1. Lu2Rh3Al9 in #155: ML-r2SCAN meta-GGA bulk modulus B 128 GPa
2. Hf2Cu on CdSe(0001): ML-r2SCAN with HSE06 band edges (remark: this method failed a lab check) n-SBH -0.46 eV
3. P4/nmm Ta2Se(001) on Ia-3 Dy2O3(110): ML-r2SCAN+rVV10 with HSE06 band edges (remark: this method failed a lab check; 4f levels left out) n-SBH 3.18 eV
4. trigonal HfS2 (0001) contacted by α2-Ti3Al (10-10): ML-r2SCAN+rVV10 with HSE06 band edges (remark: this method failed a lab check) n-SBH 0.27 eV
5. Sr2CuTe3 in P1: ML-r2SCAN meta-GGA E_form -1.30 eV/atom
6. ZnTe–In0.3125Al0.6875As0.875P0.125 heterointerface on Si0.5Ge0.5(001): ML-HSE06 with spin–orbit coupling (remark: this method failed a lab check) valence band offset (ZnTe relative to In0.3125Al0.6875As0.875P0.125) 0.62 eV
7. NaY7Bi7IO32 in #147: ML-HSE06 hybrid DFT predicted energy gap 2.37 eV
8. rock-salt NdSb (100)/fcc Al (100) junction: ML-r2SCAN+rVV10 (remark: this method failed a lab check) interface separation energy 1.11 J/m2
9. melt-quenched amorphous Al24.2Sr19.8O56: ML-r2SCAN+rVV10 (remark: a learned potential made the glass) material density 3.71 g cm⁻³
10. GdLu2Al5O12 in #98, (103) surface: ML-r2SCAN+rVV10 specific surface energy 2.08 J/m2
11. Mg3[ScPO4(OH)3]2·6H2O in #2: ML-r2SCAN+rVV10 mh* 15.7 mₑ
12. C4H16Cl2N8NiS4 in #79: ML-r2SCAN+rVV10 mh* 13.2 mₑ
13. amorphous B73Si27 oxynitride with 12% N: ML-r2SCAN+rVV10 (remark: a learned potential made the glass) material density 2.05 g cm⁻³
14. Mg2ZrO4 in #166: ML-HSE06 hybrid DFT high-frequency dielectric constant 3.25
15. Al3Sc (111) bonded to sinoite-structured Si2N2O (110): ML-r2SCAN+rVV10 with HSE06 band edges n-SBH 3.71 eV
16. ScCu in #129, (102) surface: ML-r2SCAN meta-GGA WF 3.57 eV